Machine-learning estimates, not calculations

formula; method; remark; result
Tm(10-10) covered by Ta(100); surrogate r²SCAN+rVV10; -; work of interfacial separation 3.1 J m⁻²
TiO2(110) (P42/mnm) covered by Sr2TiO4(001); surrogate r²SCAN+rVV10; -; work of interfacial separation 0.6 J m⁻²
Zr(0001) on WSi2(110) (molybdenum disilicide structure); surrogate r²SCAN+rVV10; this method has passed no lab check, and failed one on pairs that react; work of separation (WoS) 4.2 J m⁻²
Sb(0001) covered by PtGe(101); surrogate r²SCAN+rVV10; -; work of interfacial separation 1.1 J m⁻²
CsPbF3(110) covered by SiTe2(10-10); surrogate r²SCAN+rVV10; this method failed a lab check: work of separation; work of interfacial separation 0.2 J m⁻²
Ir(110) covered by HfB2(0001); surrogate r²SCAN+rVV10; -; work of interfacial separation 6.8 J m⁻²
P63/mmc PdTe(10-10) on Im-3m Ta(100); surrogate r²SCAN+rVV10; -; work of interfacial separation 3.5 J m⁻²
LaGa2(0001) covered by CuAu3(111); surrogate r²SCAN+rVV10; -; work of interfacial separation 2.7 J m⁻²
KN3(100) covered by SnSe(100) (Pnma); surrogate r²SCAN+rVV10; -; work of interfacial separation 0.2 J m⁻²
BaAgSb(0001) covered by CsS(011); surrogate r²SCAN+rVV10; -; work of interfacial separation 0.6 J m⁻²
hexagonal CdSe(10-10) covered by NdZn(100); surrogate r²SCAN+rVV10; this method failed a lab check: work of separation; work of interfacial separation 1.6 J m⁻²
Mo2N(001) covered by Ti2C(100); surrogate r²SCAN+rVV10; -; work of interfacial separation 5.2 J m⁻²